Predictions of a model fitted to DFT for possibly hypothetical materials.

When CrFeBi$_{2}$ in No. 31 is calculated with ML-r²SCAN, the Poisson's ratio is 0.292.